compound; space group; theory; cohesive energy Ec [eV/atom]
Ni9Ga2Pb2; I-4m2; ML-DFT (r2SCAN); 4.1
Bi2VSe4; P2_1/m; ML-r2SCAN+rVV10; 3.5
ordered RhCd0.5Zn1.5; Fmmm; ML-DFT (r2SCAN); 3.0
CaScZr3; Cmcm; ML-DFT (r2SCAN); 4.5
Co3Sc; P4/nmm; ML-DFT (r2SCAN); 4.8
Y2W3Zn4; Pnma; ML-DFT (r2SCAN); 4.3
LaBe3H9; P1; ML-DFT (r2SCAN); 3.1
Sr2RuAl; P6_3cm; ML-DFT (r2SCAN); 3.5
Co3Ir3Ti2; P4/mmm; ML-DFT (r2SCAN); 6.1
TlBiBaF6; P4_2nm; ML-DFT (r2SCAN); 4.2
Sc16Ti3Cu8Ni2Sn24; P-6m2; ML-DFT (r2SCAN); 4.2
CaAg3Al5; Cmcm; ML-DFT (r2SCAN); 3.3